Estimates, from a fitted model

Columns: ML-estimated enthalpy of formation from the elements [eV/atom]; ML-estimated thermal conductivity [W/(m K)]; ML-estimated bulk modulus [GPa]; ML-estimated rigidity modulus [GPa]; ML-estimated elastic modulus E [GPa]
NdN2: -1.04, 9, 137, 73, 190
MnGeF6: -2.81, 2.8, 18.6, 24.1, 49
InAu: -0.25, 63, 80, 20.8, 62
MgH2I2O: -1.21, 1.3, 15.3, 8.8, 22
Cs3Fe2Si2O4F9: -2.92, 1.7, 35.4, 19.0, 48
Tb2NaI7O22: -1.02, 1.1, 37.0, 19.9, 50
Ca5Ga3: -0.42, 10, 33.5, 16.6, 41
Sn4S17: -0.27, 2.4, 17.3, 11.9, 30
TaK: 0.30, 21, 18.5, 8.7, 22
V2GaGe2: -0.27, 3.5, 130, 89, 220
Eu2Cd3Ga2Fe6O18: -2.02, 4.3, 169, 61, 160
ZrSe5: -0.77, 2.1, 26.0, 12.9, 32
MgBeS2: -1.42, 13, 78, 35.6, 90
orthorhombic La3Al2 (Pnma): -0.42, 2.4, 47.7, 23.6, 61
PbPt2: -0.19, 14, 155, 42.2, 120
Na2H5C6SBrO5: -0.73, 1.6, 16.3, 8.2, 21